ML-HSE06 with spin–orbit coupling gives an InGaAs (In content 25%)/GaAsP (P content 50%) heterostructure, (001) orientation, at the in-plane lattice constant of In0.375Ga0.625As (remark: this method failed a lab check) a VBO (In0.25Ga0.75As − GaAs0.5P0.5) of 0.02 eV.